Machine-learning estimates, not calculations

With ML-estimated r²SCAN+rVV10, we obtain for I4/mcm W5Si3(110) on Pm-3m Ti3InN(110) a work of separation of 4.31 J/m².
Calculations on V5Si3(101)/MgTa2O6(101) with ML-estimated r²SCAN+rVV10 (remark: this method failed a lab check: work of separation) yield a work of separation of 2 J/m².